ML estimates for known or invented materials (not first-principles results):

We ran ML-r2SCAN meta-GGA on Nb2Te3 (P21/m) and found that its reflectance (450 nm) is 41.5 %.

When La₂Rh₄Ge₃Sb (P4̄m2) is calculated with ML-r2SCAN meta-GGA, the reflectance (450 nm) is 42.0 %.

We ran ML-r2SCAN meta-GGA on ScPd₂Cu (P4/mmm) and found that its reflectance (450 nm) is 59.2 %.

We ran ML-r2SCAN meta-GGA on YMg₂Ga₆ (P6/mmm) and found that its reflectance (450 nm) is 68.1 %.

We ran ML-r2SCAN meta-GGA on Sc₃MgRh₄ (P2/c) and found that its reflectance (450 nm) is 35.5 %.

When Tl₂AgU₂Se₆ (C2/m) is calculated with ML-r2SCAN+rVV10, the reflectance (450 nm) is 31.7 %.

We ran ML-r2SCAN meta-GGA on Ca3Ag8Ge (C2/m) and found that its reflectance (450 nm) is 64.1 %.

We ran ML-r2SCAN meta-GGA on Zr₈Ga₄CO₃ (P3̄m1) and found that its reflectance (450 nm) is 53.5 %.

We ran ML-r2SCAN meta-GGA on YMgPt₂N₂ (P3̄m1) and found that its reflectance (450 nm) is 35.0 %.

When La₃Cu₂Ga₄ (Cm) is calculated with ML-r2SCAN meta-GGA, the reflectance (450 nm) is 54.2 %.

We ran ML-r2SCAN meta-GGA on SrCa2Ga4 (Immm) and found that its reflectance (450 nm) is 44.2 %.

We ran ML-r2SCAN meta-GGA on Ta₁₄YAl (Cmmm) and found that its reflectance (450 nm) is 45.6 %.

When Ba₂Zn₃FeGe₆Ir (Pm) is calculated with ML-r2SCAN meta-GGA, the reflectance (450 nm) is 50.6 %.

When CaAl₄O₅ (P4/mmm) is calculated with ML-r2SCAN meta-GGA, the reflectance (450 nm) is 34.3 %.

When Ni₃Bi₂ (Ama2) is calculated with ML-r2SCAN meta-GGA, the reflectance (450 nm) is 50.0 %.

When La₆Te₅ (C2/m) is calculated with ML-r2SCAN+rVV10, the reflectance (450 nm) is 19.5 %.

We ran ML-r2SCAN meta-GGA on Fe₃Cr₄ (I4/mmm) and found that its reflectance (450 nm) is 56.6 %.

We ran ML-r2SCAN meta-GGA on TaMo₆Se₈ (R3̄) and found that its reflectance (450 nm) is 42.9 %.

We ran ML-r2SCAN meta-GGA on TiScZn₄Ga₂ (P6̄m2) and found that its reflectance (450 nm) is 50.5 %.

We ran ML-r2SCAN meta-GGA on ZrAu₂Zn₈ (Immm) and found that its reflectance (450 nm) is 61.9 %.

We ran ML-r2SCAN+U on Sr₄Ir₃VO₁₂ (R3m) and found that its reflectance (450 nm) is 20.7 %.

When LaCr₂Si₂ (I4/mmm) is calculated with ML-r2SCAN meta-GGA, the reflectance (450 nm) is 47.2 %.

We ran ML-r2SCAN meta-GGA on VPd₇Ru₈Pt₈ (Pc) and found that its reflectance (450 nm) is 72.8 %.

We ran ML-r2SCAN meta-GGA on SrRuC₂ (Cc) and found that its reflectance (450 nm) is 40.3 %.

When Nb₅V₃B (P6₃/mcm) is calculated with ML-r2SCAN meta-GGA, the reflectance (450 nm) is 57.4 %.

When Y6NiCu2 (P3m1) is calculated with ML-r2SCAN meta-GGA, the reflectance (450 nm) is 49.4 %.

When Ti₄SnSiC₂ (P6̄m2) is calculated with ML-r2SCAN meta-GGA, the reflectance (450 nm) is 47.1 %.

We ran ML-r2SCAN meta-GGA on Pd₁₅Zn₄In (P4/mmm) and found that its reflectance (450 nm) is 60.3 %.

When CaLaHfPd₂Au₃ (R3m) is calculated with ML-r2SCAN meta-GGA, the reflectance (450 nm) is 42.5 %.

When HfAl3In2 (Cmmm) is calculated with ML-r2SCAN meta-GGA, the reflectance (450 nm) is 66.9 %.

We ran ML-r2SCAN meta-GGA on Y3PdIn11 (R-3m) and found that its reflectance (450 nm) is 66.7 %.

We ran ML-r2SCAN meta-GGA on Mg₅Zn₂Ga₅ (C2/m) and found that its reflectance (450 nm) is 78.3 %.